Machine-learning estimates, not calculations

Crystal	Theory	Remark	Work of separation W_sep [J/m^2]
Pt2Ge(10-11) on a Ru(10-10) substrate	ML-r²SCAN+rVV10	-	3.82
Ca3GeO(110) on an Al5C3N(0001) substrate	ML-r²SCAN+rVV10	-	1.13
Fm-3m KBr(100) on R-3m NaScO2(10-14)	ML-r²SCAN+rVV10	-	0.31
Tl(0001) on C-ended Ti3AlC(001) (antiperovskite structure)	ML-r²SCAN+rVV10	this method has passed no lab check, and failed one on pairs that react	1.5
Ba3SnO(100) on a Ru4Si3(010) substrate	ML-r²SCAN+rVV10	-	1.85
K2PtCl4(001) on a KI(100) substrate	ML-r²SCAN+rVV10	-	0.17
Ac(111) on a RbDyS2(0001) substrate	ML-r²SCAN+rVV10	this method failed a lab check: work of separation	0.15
P42/mnm SnO2(101) on R-3 CaPdF6(11-20)	ML-r²SCAN+rVV10	-	1.28